According to ML-r2SCAN, NiHf3S6 in P21/m has a mean electron effective mass of 1.01 m_e.
According to ML-r2SCAN, a (10-12) slab of ScNb2C3 in P-3m1 has a work function of 3.78 eV.
At the ML-r²SCAN+rVV10 with HSE06 band edges level, cubic C(100) deposited on Ca2Si(001), lattice match 2 shows a valence offset (film less substrate) of -1.10 eV.
At the ML-r2SCAN level, a (101) slab of Ta2Nb3Se4 in C2/m shows a work function of 3.74 eV.
According to ML-r2SCAN, PdCu/F-terminated diamond(111) has an interface energy of -4.28 J/m².
At the ML-HSE06 with spin–orbit coupling level, the interface of Al0.3125Ga0.6875As with Zn0.75Cd0.1875Mg0.0625S0.375Se0.625, (001) orientation, at the in-plane lattice constant of GaAs (remark: this method failed a lab check) shows an electron barrier from the first layer into the second of -0.34 eV.
At the ML-r²SCAN+rVV10 level, Au(111)/1L HfS2 shows a unrelaxed work of separation of 0.53 J/m².
According to ML-r2SCAN, YPtCu4 in F-43m has a formation energy of -0.40 eV/atom.
At the ML-r2SCAN level, a (0001) slab of Ca3YTiAg3Ge4 in P3m1 shows a work function of 2.11 eV.
According to ML-r2SCAN, a (11-1) slab of Cs2GeS3 in C2/m has an ionization energy of 4.59 eV.
According to ML-r²SCAN+rVV10, SrBr2 in Pm (remark: without LO-TO splitting) has a highest zone-center phonon frequency of 158 cm-1.
At the ML-r2SCAN level, Sr3ScSb4 in R3 shows a plasma frequency of 1.79 eV.
According to ML-r2SCAN, Mg/O-terminated diamond(100) has an interface energy of -5.46 J/m².
According to an ML model of the study of adsorption in HSE06 (starting from r²SCAN+rVV10's structures), a (110) slab of MgRhZnAl in F-43m has an adsorption energy of O by HSE06 of -0.90 eV.
At the ML-HSE06 with spin–orbit coupling level, the interface of GaAs0.375Sb0.625 with In0.625Al0.375As0.75P0.25, (001) orientation, at the in-plane lattice constant of InP (remark: this method failed a lab check) shows an electron barrier from the first layer into the second of -0.09 eV.
According to ML-r²SCAN+rVV10 with HSE06 band edges, AgMg(110) on SiO2(101) (α-cristobalite structure) has an electron barrier of 2.91 eV.
According to ML-r2SCAN, W3Re4Ir in P-6m2 has a predicted band gap of 0.00 eV.
At the ML-r2SCAN level, a (0001) slab of LaMg3N3 in P63/mmc shows a surface energy of 1.15 J/m2.
At the ML-r2SCAN level, Li2ZnSiO4 in Pmn21 shows a mean electron effective mass of 0.48 m_e.
According to ML-r²SCAN+rVV10 with HSE06 band edges, monolayer WSe2 on ZrC(100) (remark: this method failed a lab check) has an electron barrier of 0.49 eV.
According to ML-r²SCAN+rVV10 with HSE06 band edges, LaSn3(110) deposited on MgF2(101) (remark: this method failed a lab check) has an electron barrier of 2.28 eV.
At the ML-r²SCAN+rVV10 level, δ-NbN(100) on a La2Si2O7(011) substrate (remark: this method failed a lab check) shows a work of separation of 0.84 J/m².
According to ML-r²SCAN and HSE06, Na2RhH2F8 in C2/m has an electronic permittivity of 2.15.
At the ML model of an optimally tuned hybrid with spin-orbit coupling level, Si3BN5 in R-3c shows a predicted band gap of 5.98 eV.
According to ML-r2SCAN, MgVCu4Al2 in Pm has a bulk modulus of 118 GPa.
According to ML-r2SCAN, the (011) surface of Ba2Bi2O5 in P21/c (from the bulk band edges) has an ionization energy of 4.07 eV.
At the ML-r²SCAN+rVV10 with HSE06 band edges level, the ZrO2(210) (polar orthorhombic hafnia structure)–CuZn(110) interface shows an electron barrier of 1.96 eV.
According to ML-DD-r²SCANH with spin-orbit coupling, LiBiO2 in P4/nmm has a predicted band gap of 1.51 eV.
At the ML-r²SCAN+rVV10 level, the (510) surface of Ca2Zn2BiAu3 in Cm shows a work function of 3.77 eV.
At the ML-HSE06 level, SrCaMg6O10 in P2/c shows an electronic permittivity of 3.06.
According to ML-r²SCAN+rVV10, a dilute substitutional boron impurity (B_P) in P in Cmce has a heat of solution from its element of 0.88 eV.
According to ML-r²SCAN+U, NbMoO2F6 in C2 has a predicted band gap of 1.66 eV.